# Properties predicted by machine learning for possibly hypothetical materials (not calculations)

ML-PBE0 predicts that tetragonal FrSnLaF6 (francium tin lanthanum fluoride) in #107 (remark: without LO-TO splitting) has a highest Γ-point phonon frequency of 412 1/cm.

ML-r2SCAN+rVV10 gives triclinic ordered GeSe1.5S0.5 in #1 (evaluated at temperature T = 300 K) a phonon thermal conductivity of the isotopically pure crystal of 4 W/(m K).